Estimates from a network trained on simulations for possibly hypothetical materials:

formula, theory, remark, electron barrier [eV]
1L TiS₃/TaSe₂ interface, ML-r2SCAN+rVV10 with HSE06 band edges, this method failed a lab check, 0.79